{"compound": "Sc3Si5/Ge(100) interface", "method": "ML-r2SCAN with HSE06 band edges", "remark": "this method failed a lab check", "electron barrier [eV]": 0.19}
{"compound": "TlCs4F5", "space_group": "P-1, no. 2", "method": "ML-r2SCAN", "mean electron effective mass [m_e]": 1.08}